| compound | method | E_c − E_F at the interface [eV] |
|---|---|---|
| InTaO₄(1̄11) (wolframite type) covered by W(110) | ML-r2SCAN+rVV10 with HSE06 band edges | 1.6 |
| YF₃(111) (β-YF3 type) covered by Pt(001) | ML-r2SCAN+rVV10 with HSE06 band edges | 5.2 |
| LaAlO₃(101̄0) (rhombohedral perovskite type) covered by Ce(111) | ML-r2SCAN+rVV10 with HSE06 band edges | 1.1 |
| ZnTiO₃(101̄4) (ilmenite type) covered by Rh(001) | ML-r2SCAN+rVV10 with HSE06 band edges | 1.8 |
| Ni(001) on CaMoO4(112) (scheelite structure) | ML-r2SCAN+rVV10 with HSE06 band edges | 0.7 |
| CeO₂(110) (fluorite type) covered by AgMg(110) | ML-r2SCAN+rVV10 with HSE06 band edges | 0.8 |
| ZrO2-terminated BaZrO₃(001) (cubic perovskite type) covered by Pt₃Sn(111) | ML-r2SCAN+rVV10 with HSE06 band edges | 2.3 |
| BaWO₄(001) (scheelite type) covered by Cr(110) | ML-r2SCAN+rVV10 with HSE06 band edges | 1.5 |
| ZnWO₄(010) (wolframite type) covered by TiAl(101) | ML-r2SCAN+rVV10 with HSE06 band edges | 0.4 |
| Os(0001) on Pb-ended PbTiO3(100) (tetragonal perovskite structure) | ML-r2SCAN+rVV10 with HSE06 band edges | 1.1 |
| Sc₂O₃(110) (bixbyite type) covered by K(110) | ML-r2SCAN+rVV10 with HSE06 band edges | 1.2 |
| Ta₂O₅(111) (B-type pentoxide type) covered by K(110) | ML-r2SCAN+rVV10 with HSE06 band edges | 0.3 |
| BN(0001) (layered boron nitride structure) covered by Be(0001) | ML-r2SCAN+rVV10 with HSE06 band edges | 4.2 |
| MgO(110) (rock salt type) covered by AgMg(110) | ML-r2SCAN+rVV10 with HSE06 band edges | 2.7 |
| Ca-terminated CaZrO₃(010) (orthorhombic perovskite type) covered by Al(001) | ML-r2SCAN+rVV10 with HSE06 band edges | 1.0 |
| LiF(001) (rock salt type) covered by Hf(0001) | ML-r2SCAN+rVV10 with HSE06 band edges | 4.9 |
| Zn(0001) on MgO(001) (rock salt structure) | ML-r2SCAN+rVV10 with HSE06 band edges | 3.6 |
| LiCl(110) (rock salt type) covered by RuAl(110) | ML-r2SCAN+rVV10 with HSE06 band edges | 3.6 |
| KBr(001) (rock salt type) covered by Zr(0001) | ML-r2SCAN+rVV10 with HSE06 band edges | 1.2 |
| BN(110) (zinc blende structure) covered by AgMg(110) | ML-r2SCAN+rVV10 with HSE06 band edges | 2.3 |
| Nb₂O₅(100) (B-type pentoxide type) covered by Ni(111) | ML-r2SCAN+rVV10 with HSE06 band edges | 0.5 |
| Al₂O₃(011̄2) (corundum structure) covered by Cd(0001) | ML-r2SCAN+rVV10 with HSE06 band edges | 3.7 |
| Y₂O₃(110) (bixbyite type) covered by Pb(111) | ML-r2SCAN+rVV10 with HSE06 band edges | 2.4 |
| LiF(001) (rock salt type) covered by Zn(0001) | ML-r2SCAN+rVV10 with HSE06 band edges | 5.9 |
| Fe(110) on Sr-ended SrHfO3(101) (orthorhombic perovskite structure) | ML-r2SCAN+rVV10 with HSE06 band edges | 2.0 |
| SrF₂(111) (fluorite type) covered by CoAl(110) | ML-r2SCAN+rVV10 with HSE06 band edges | 3.2 |
| LiGaO₂(010) (β-NaFeO2 type) covered by Ni(111) | ML-r2SCAN+rVV10 with HSE06 band edges | 1.7 |
| MoO₃(100) (molybdite type) covered by Zn(0001) | ML-r2SCAN+rVV10 with HSE06 band edges | 0.4 |
| ZnTiO₃(101̄4) (ilmenite type) covered by Pd(001) | ML-r2SCAN+rVV10 with HSE06 band edges | 1.9 |
| B₂O₃(011̄1) (trigonal boria type) covered by Ta(110) | ML-r2SCAN+rVV10 with HSE06 band edges | 3.3 |
| Y₂Si₂O₇(110) (thortveitite type) covered by Cu(001) | ML-r2SCAN+rVV10 with HSE06 band edges | 2.4 |
| C(111) (diamond structure) covered by CuPd(110) | ML-r2SCAN+rVV10 with HSE06 band edges | 3.9 |